Estimated by a model fitted to DFT

Q: What does ML-predicted r2SCAN+rVV10 give for a Fm-3m CoSi2(110)/Cmcm ScGe(001) junction?
A: The interface separation energy is 2.43 J/m².

Q: What does ML-predicted r2SCAN+rVV10 give for a P21/m ZrTe3(001)/Fm-3m PbF2(110) junction (remark: this method failed a lab check: work of separation)?
A: The interface separation energy is 0.26 J/m².

Q: What does ML-predicted r2SCAN+rVV10 give for an I4/mmm TiH2(101)/I41/amd HfSiO4(110) junction (remark: this method failed a lab check: work of separation)?
A: The interface separation energy is 0.95 J/m².

Q: What does ML-predicted r2SCAN+rVV10 give for a R3m MoS2(0001)/I4/mmm K2MgH4(001) junction?
A: The interface separation energy is 0.28 J/m².

Task: estimate the ML-predicted r2SCAN+rVV10 result for a Pm-3m TbZn(100)/F-43m GaP(100) junction (remark: this method failed a lab check: work of separation).
Answer: interface separation energy 3.29 J/m²

Q: What does ML-predicted r2SCAN+rVV10 give for Ti2N(101) with a Re(0001) overlayer (remark: this method has passed no lab check, and failed one on pairs that react)?
A: The work of interfacial separation per unit area is 3.87 J/m².

Task: estimate the ML-predicted r2SCAN+rVV10 result for a Pm-3n Nb3Ge(100)/Pa-3 FeS2(100) junction (remark: this method failed a lab check: work of separation).
Answer: interface separation energy 3.46 J/m²

Q: What does ML-predicted r2SCAN+rVV10 give for Pm-3m CoAl(110) on Pm-3m ZrRu(111)?
A: The interface separation energy is 4.11 J/m².

Task: estimate the ML-predicted r2SCAN+rVV10 result for a P63/m Ti3Se4(10-10)/R-3m PtCoO2(11-20) junction.
Answer: interface separation energy 2.09 J/m²

Task: estimate the ML-predicted r2SCAN+rVV10 result for a P-6m2 MoC(10-10)/P42/mnm IrO2(101) junction.
Answer: interface separation energy 3.33 J/m²

Q: What does ML-predicted r2SCAN+rVV10 give for P-3m1 ZrTe2(0001) on Fm-3m CeO2(111) (remark: this method failed a lab check: work of separation)?
A: The interface separation energy is 0.45 J/m².

Q: What does ML-predicted r2SCAN+rVV10 give for a Pm-3n Nb3Pt(100)/Fd-3m LaRh2(100) junction?
A: The interface separation energy is 4.55 J/m².